Formula; Symmetry; Functional; Electron effective mass [m_e]
Mg3InGaO6; Cm; ML-r2SCAN meta-GGA; 0.33
SiP2Se6; R3; ML-r²SCAN+rVV10; 0.269
Ca3Ga2N4; P42_12, no. 90; ML-r2SCAN meta-GGA; 0.29
CsHg(NO3)Cl2; P6_3/mmc, no. 194; ML-r2SCAN meta-GGA; 1.30
ordered Mg0.5Cd0.5Te; P-42_1m, no. 113; ML-r²SCAN+rVV10; 0.174
AlPO3; R3m; ML-r2SCAN meta-GGA; 0.79
YHO2; R3m; ML-r²SCAN+rVV10; 0.61
Zn3MoO6; P2, no. 3; ML-r²SCAN+U; 1.55